Formula & Symmetry & Functional & Ideal solar cell efficiency for a 0.5 μm thick absorber with direct absorption only [%] \\
\hline
Mo2SiS6 & P-3m1 & ML-r²SCAN+rVV10 shifted to the HSE06 gap & 18.1 \\
yttrium monobromide & C2/m & ML-r²SCAN+rVV10 shifted to the HSE06 gap & 21.8 \\
AlZn14InP21Br11 & C2/c & ML-r²SCAN shifted to the HSE06 gap & 9.8 \\
C22H22CoN8O6S2 & P-1 & ML-r²SCAN+rVV10 shifted to the HSE06 gap & 0.7 \\
Zr2MoO6 & P-31m & ML-r²SCAN+U shifted to the HSE06 gap & 17.5 \\
Rb2NaNbSe4 & Cmc2_1 & ML-r²SCAN+rVV10 shifted to the HSE06 gap & 8.3 \\
HgIn2Se3 & C2/m & ML-r²SCAN+rVV10 shifted to the HSE06 gap & 20.5 \\
K2SrPbBr6 & P4/mmm & ML-r²SCAN shifted to the HSE06 gap + spin-orbit coupling & 17.7 \\
Mg2CrCu2O8 & C2/c & ML-r²SCAN+U shifted to the HSE06 gap & 17.8 \\
SrZn3F8 & Cm & ML-r²SCAN shifted to the HSE06 gap & 0.0 \\
CsWSbO6 & Ima2 & ML-r²SCAN shifted to the HSE06 gap & 0.0 \\
Cs2Sn2NpS6 & C2/m & ML-r²SCAN+rVV10 shifted to the HSE06 gap & 23.6 \\